- a-(HfO2)0.571(Y2O3)0.221(Ta2O5)0.207: ML-r²SCAN with HSE06's shift (remark: a learned potential made the glass; this method failed a lab check) predicted Tauc gap 5.0 eV
- amorphous Ge92Ta8 oxide: ML-r²SCAN with HSE06's shift (remark: a learned potential made the glass; this method failed a lab check) predicted Tauc gap 5.0 eV
- a-Ge27Sb23Se20S30: ML-r²SCAN with HSE06's shift (remark: a learned potential made the glass; this method failed a lab check) predicted Tauc gap 0.9 eV
- amorphous C88Al12 oxynitride with 40% N: ML-r²SCAN with HSE06's shift (remark: a learned potential made the glass; this method failed a lab check) predicted Tauc gap 4.0 eV